Estimated by a model fitted to DFT

At the ML-predicted r²SCAN level, diffusion of interstitial Mg in hexagonal lanthanum(III) oxide (q = 0) shows a migration barrier of 1.21 eV.
According to ML-predicted HSE06, a Mo dopant on an In site complexed with an interstitial Cl atom in bixbyite indium sesquioxide has a binding energy (positive if they attract) (Fermi level at the conduction band's bottom) of 0.12 eV.